# Approximate values from a learned model for known or invented materials

Within ML-r²SCAN+rVV10, amorphous Zr69Si31 oxynitride with 25% N (remark: a learned potential made the glass) is found to have a Young's modulus of 131 GPa.
Within ML-DFT-r2SCAN, ZrTi2NiS7 (space group R3) is found to have a bulk modulus of 59 GPa.
Within ML-DFT-r2SCAN, the Fe_Ni–Ni_Fe double antisite in NiFeGe (space group P-3m1) (charge: 0) is found to have an energy to exchange two nearby atoms of 0.2 eV.
In0.6875Ga0.3125As/Al0.4375Ga0.5625As on InP(001) was studied in ML-HSE06 + spin-orbit coupling (remark: this method failed a lab check), where its electron barrier from the first layer into the second equals 0.8 eV.